Estimates for ideal, clean interfaces

I4/mmm MoSi₂(001)/I4/mmm TiAl₃(001)
functional: surrogate r2SCAN+rVV10
interfacial work of separation: 3.52 J/m^2

Ta(110) on MoO2(−101) (tugarinovite structure)
functional: surrogate r2SCAN+rVV10
remark: this method has passed no lab check, and failed one on pairs that react
interfacial work of separation: 3.95 J/m^2

Cmcm TiSi₂(021)/P-3m1 Pr₂O₃(0001)
functional: surrogate r2SCAN+rVV10
remark: this method failed a lab check: work of separation
interfacial work of separation: 1.22 J/m^2

Im-3m Fe(110) on P42/mnm MgTa2O6(100)
functional: surrogate r2SCAN+rVV10
remark: this method failed a lab check: work of separation
interfacial work of separation: 1.7 J/m^2

ReB₂(11−20) (rhenium diboride type) with a Pd(001) overlayer
functional: surrogate r2SCAN+rVV10
remark: this method has passed no lab check, and failed one on pairs that react
interfacial work of separation: 4.65 J/m^2

I4/mmm Y₂BiO₂(001)/P4₂/ncm AuBr(001)
functional: surrogate r2SCAN+rVV10
remark: this method failed a lab check: work of separation
interfacial work of separation: 2.74 J/m^2

I-42m Cu₂ZnSiTe₄(110)/Pnma LaYO₃(100)
functional: surrogate r2SCAN+rVV10
interfacial work of separation: 0.83 J/m^2

Mo(110) on Mo-ended Mo3Si(001) (A15 structure)
functional: surrogate r2SCAN+rVV10
remark: this method has passed no lab check, and failed one on pairs that react
interfacial work of separation: 4.53 J/m^2

P2₁3 CoSi(100)/F-43m HfPdSn(100)
functional: surrogate r2SCAN+rVV10
remark: this method failed a lab check: work of separation
interfacial work of separation: 3.07 J/m^2

Cmcm ZrSi₂(010)/Pmc2₁ AlGaN₂(110) [wurtzite (10-10)]
functional: surrogate r2SCAN+rVV10
remark: this method failed a lab check: work of separation
interfacial work of separation: 2.34 J/m^2

I4/mcm Co₂B(110)/P4/mmm FePt(001)
functional: surrogate r2SCAN+rVV10
interfacial work of separation: 4.38 J/m^2

Fd-3m Ti2C(110) on P3121 Te(10-10)
functional: surrogate r2SCAN+rVV10
remark: this method failed a lab check: work of separation
interfacial work of separation: 3.74 J/m^2

P6₃/mmc Ti(0001)/R-3m RbTbSe₂(10-14)
functional: surrogate r2SCAN+rVV10
remark: this method failed a lab check: work of separation
interfacial work of separation: 1.5 J/m^2

Pm-3n Nb₃Te(111)/P-3m1 Co₂AlSi₂(0001)
functional: surrogate r2SCAN+rVV10
interfacial work of separation: 3.74 J/m^2

F-43m GaAs(111)B on R-3 CaMgC2O6(10-14)
functional: surrogate r2SCAN+rVV10
interfacial work of separation: 0.39 J/m^2

P6₃/mmc BaNiO₃(10-10)/Pnma CaTiO₃(001)
functional: surrogate r2SCAN+rVV10
interfacial work of separation: 0.7 J/m^2

Pd₂Si(10−11) (Fe2P type) with a TiAl(101) overlayer
functional: surrogate r2SCAN+rVV10
remark: this method has passed no lab check, and failed one on pairs that react
interfacial work of separation: 3.2 J/m^2

Fm-3m Cu(110)/Fm-3m Ca(100)
functional: surrogate r2SCAN+rVV10
interfacial work of separation: 2.28 J/m^2

P21/m Pt6Si5(001) on 4H SiC(10-10)
functional: surrogate r2SCAN+rVV10
remark: this method failed a lab check: work of separation
interfacial work of separation: 3.29 J/m^2

Pm-3m YbIn(100) on I4/mmm La2O2Te(102)
functional: surrogate r2SCAN+rVV10
remark: this method failed a lab check: work of separation
interfacial work of separation: 1.04 J/m^2

Pm-3m Ti₃InN(111)/Pn-3m Cu₂O(111)
functional: surrogate r2SCAN+rVV10
remark: this method failed a lab check: work of separation
interfacial work of separation: 4.31 J/m^2

I4/mcm Hf2Si(001) on I-42m V3S(110)
functional: surrogate r2SCAN+rVV10
interfacial work of separation: 3.57 J/m^2

R-3m NaErS₂(0001)/R-3m KErS₂(0001)
functional: surrogate r2SCAN+rVV10
interfacial work of separation: 1.26 J/m^2

F-43m LiZnP(110)/Pnma LaGaO₃(100)
functional: surrogate r2SCAN+rVV10
interfacial work of separation: 1.55 J/m^2